Ca2ThCdO5 (P4) by ML-r²SCANh => high-frequency dielectric constant 3.84
CdTc3Br3Cl14 (Pbca) by ML-r2SCAN meta-GGA => optical dielectric constant calculated with r2SCAN 4.57
Gd2RhAlO6 (P2_1/c) by ML-HSE06 hybrid DFT => high-frequency dielectric constant 4.81
Li3Ca2TaO6 (C2/m) by ML-r2SCAN meta-GGA => high-frequency dielectric constant 3.52
CuBeAlO3 (P3m1) by ML-r2SCAN meta-GGA => optical dielectric constant calculated with r2SCAN 4.51
Y27SbN26 (Fm-3m) by ML-r2SCAN meta-GGA => high-frequency dielectric constant 9.1
GaGd3O6 (R3) by ML-r2SCAN meta-GGA => optical dielectric constant calculated with r2SCAN 4.22
BeS2 (Pnnm) by ML-HSE06 hybrid DFT => high-frequency dielectric constant 6.09
Ba2InRuO6 (Fm-3m) by ML-HSE06 hybrid DFT => high-frequency dielectric constant 5.23
SrMgO2 (Pmmn) by ML-r2SCAN meta-GGA => optical dielectric constant calculated with r2SCAN 3.37
MgAl3Zn2Cr3O12 (I4/mmm) by ML-HSE06 hybrid DFT => high-frequency dielectric constant 3.69
CdZnS2 (P-4m2) by ML-HSE06 hybrid DFT => high-frequency dielectric constant 5.22
K3TeS2Cl (Amm2) by ML-r2SCAN meta-GGA => optical dielectric constant calculated with r2SCAN 3.36
K3Ta3Si2O13 (P-62m) by ML-r2SCAN meta-GGA => optical dielectric constant calculated with r2SCAN 3.70
K2Mo4Se6S3 (Pm) by ML-HSE06 hybrid DFT => high-frequency dielectric constant 8.4
MgCd2TeO6 (P2_1/c) by ML-HSE06 hybrid DFT => high-frequency dielectric constant 3.85